# Properties predicted by machine learning for real and hypothetical materials

* ordered Na0.5Li0.5C6 (No. 47): ML-r2SCAN meta-GGA interband imaginary permittivity ε″ at 1.5 eV 1.09